Estimates, from a fitted model

Table. ML-estimated fundamental band gap [eV].
Co1 Mg1 O6 Te2 | 3.5
In0.3Ga0.19As0.7Sb0.81 | 0.54
PrAgS2 | 2.1
Ge2 Na2 Te5 | 1.0
Cl1 Cr1 S4 Sb2 | 1.1
CuSc0.7Rh0.3GeS4 | 1.3
Na2Cu3Se4O12 | 2.8
K3InS3 | 3.1